Estimated by a model fitted to DFT

compound; theory; remark; result
face-centered cubic Au(110) on top of cubic ScS(100); ML-estimated r2SCAN+rVV10; -; ideal work of separation (W_sep) 1.77 J/m^2
P-6m2 NbN(10-10) on F-43m InAs(100); ML-estimated r2SCAN+rVV10; this method failed a lab check: work of separation; ideal work of separation (W_sep) 0.54 J/m^2
hexagonal AuSn(0001) on top of cubic Pd3Sn(111); ML-estimated r2SCAN+rVV10; -; ideal work of separation (W_sep) 2.19 J/m^2
tetragonal CuAu(110) on top of rhombohedral Tl2O(0001); ML-estimated r2SCAN+rVV10; this method failed a lab check: work of separation; ideal work of separation (W_sep) 1.06 J/m^2
tetragonal NbPd3(101) on top of tetragonal AlGaAs2(100) [zincblende (110)]; ML-estimated r2SCAN+rVV10; this method failed a lab check: work of separation; ideal work of separation (W_sep) 2.79 J/m^2
hexagonal Hf5Ge3(0001) on top of trigonal Ta2C(10-10); ML-estimated r2SCAN+rVV10; -; ideal work of separation (W_sep) 4.8 J/m^2
triclinic CaGe2O5(10-1) on top of tetragonal Rb2HgO2(110); ML-estimated r2SCAN+rVV10; -; ideal work of separation (W_sep) 0.83 J/m^2
Pt3Sn(111)/W5Si3(101) (W5Si3 structure); ML-estimated r2SCAN+rVV10; this method has passed no lab check, and failed one on pairs that react; separation work 3.65 J/m^2